Calculated results with some random noise added

approximate HSE06 run on zinc-blende GaSb, Pt on interstitial sites in the 0 charge state finished: migration barrier (in all three dimensions) = 0.43 eV